Estimated by a model fitted to DFT

## scheelite-type LiYF4(101)/Co(0001) interface
ML-r2SCAN+rVV10 results
remark: this method failed a lab check: a work of adhesion's change between two substrates
interface separation energy: 0.48 J/m^2

## CrB-type NiB(010)/cubic LaSe(100)
ML-r2SCAN+rVV10 results
work of separation per unit area: 1.89 J/m^2

## body-centered cubic Ta(100)/NaCl-type KI(110)
ML-r2SCAN+rVV10 results
remark: this method failed a lab check: work of separation
work of separation per unit area: 0.52 J/m^2

## Pbcn BiVO4(010) on Cmcm Ta3N5(110)
ML-r2SCAN+rVV10 results
work of separation per unit area: 1.03 J/m^2

## rhombohedral PdCoO2(01-12)/tetragonal BaTiO3(110)
ML-r2SCAN+rVV10 results
remark: this method failed a lab check: work of separation
work of separation per unit area: 0.98 J/m^2

## tetragonal K2HgO2(001)/tetragonal SrWO4(001)
ML-r2SCAN+rVV10 results
work of separation per unit area: 0.43 J/m^2

## Pm-3m ScPd3(111) on P63/mmc MoSe2(0001)
ML-r2SCAN+rVV10 results
remark: this method failed a lab check: work of separation
work of separation per unit area: 1.35 J/m^2

## monoclinic Cu6Sn5(001)/D03 LaMg3(110)
ML-r2SCAN+rVV10 results
work of separation per unit area: 2.12 J/m^2

## Na(110) on Ti-ended Ti5Si3(0001) (Mn5Si3 structure)
ML-r2SCAN+rVV10 results
remark: this method has passed no lab check, and failed one on pairs that react
interface separation energy: 1.09 J/m^2

## Fm-3m Ir2P(110) on Pnma Ir2Si(100)
ML-r2SCAN+rVV10 results
work of separation per unit area: 3.91 J/m^2

## cubic MgRh2O4(110)/monoclinic SrBiO3(10-1)
ML-r2SCAN+rVV10 results
work of separation per unit area: 2.61 J/m^2

## rock salt-type ZrN(001)/Pb(001) interface
ML-r2SCAN+rVV10 results
remark: this method has passed no lab check, and failed one on pairs that react
interface separation energy: 1.18 J/m^2

## tetragonal HfH2(112)/tetragonal Sn(101)
ML-r2SCAN+rVV10 results
work of separation per unit area: 1.82 J/m^2

## trigonal CaMg2N2(10-11)/hexagonal BN(0001)
ML-r2SCAN+rVV10 results
work of separation per unit area: 0.32 J/m^2

## cubic PdCu3(100)/hexagonal Ta4AlC3(0001)
ML-r2SCAN+rVV10 results
work of separation per unit area: 4.53 J/m^2

## cubic CoAl(100)/α-BaCu2Se2(100)
ML-r2SCAN+rVV10 results
remark: this method failed a lab check: work of separation
work of separation per unit area: 3.37 J/m^2